- Cu(001) on Ga2O3(100) (β-gallia structure): ML-r2SCAN+rVV10 with HSE06 band edges electron barrier 0.43 eV
- MgGa₂O₄(001)/Sb(0001) interface: ML-r2SCAN+rVV10 with HSE06 band edges electron barrier 1.91 eV
- anatase-structured TiO₂(101)/AgMg(110) interface: ML-r2SCAN+rVV10 with HSE06 band edges electron barrier 0.09 eV
- SrHfO₃(001)/Cu(001) interface: ML-r2SCAN+rVV10 with HSE06 band edges electron barrier 2.01 eV
- WO₃(010)/Al(111) interface: ML-r2SCAN+rVV10 with HSE06 band edges electron barrier -0.11 eV
- KCl(001)/Pt(111) interface: ML-r2SCAN+rVV10 with HSE06 band edges electron barrier 3.73 eV
- anatase-structured TiO₂(101)/CuZn(110) interface: ML-r2SCAN+rVV10 with HSE06 band edges electron barrier 0.16 eV
- Pb(001) on Hf-ended SrHfO3(010) (orthorhombic perovskite structure): ML-r2SCAN+rVV10 with HSE06 band edges electron barrier 2.48 eV
- Li₂O(110)/Rh(001) interface: ML-r2SCAN+rVV10 with HSE06 band edges electron barrier 3.74 eV
- BaO(110)/Al₃Sc(111) interface: ML-r2SCAN+rVV10 with HSE06 band edges electron barrier 0.09 eV
- CuPd(110) on LaScO3(010) (orthorhombic perovskite structure): ML-r2SCAN+rVV10 with HSE06 band edges electron barrier 3.62 eV
- LiF(001)/W(110) interface: ML-r2SCAN+rVV10 with HSE06 band edges electron barrier 5.97 eV
- ZrO2-terminated BaZrO₃(001)/Ru(0001) interface: ML-r2SCAN+rVV10 with HSE06 band edges electron barrier 1.79 eV
- BeO(101̄0)/Ag(111) interface: ML-r2SCAN+rVV10 with HSE06 band edges electron barrier 5.25 eV
- rutile-structured TiO₂(110)/Pt(111) interface: ML-r2SCAN+rVV10 with HSE06 band edges electron barrier 0.74 eV
- NiAl(110) on NaF(001) (rock salt structure): ML-r2SCAN+rVV10 with HSE06 band edges electron barrier 3.32 eV